Estimated by a model fitted to DFT

1. monoclinic zirconium oxide, (Nb_Zr–Sn_Zr) defect complex: surrogate hybrid DFT (HSE06) binding energy (positive if they attract) (Nb_Zr(0) + Sn_Zr(-2) → Nb_Zr–Sn_Zr(-2)) 0.13 eV
2. hexagonal La2O3 (P-3m1), interstitial N next to interstitial Ni: ML-estimated hybrid DFT (HSE06) (remark: shallow levels aren't counted) transition level above valence band (-1/-2) 5.13 eV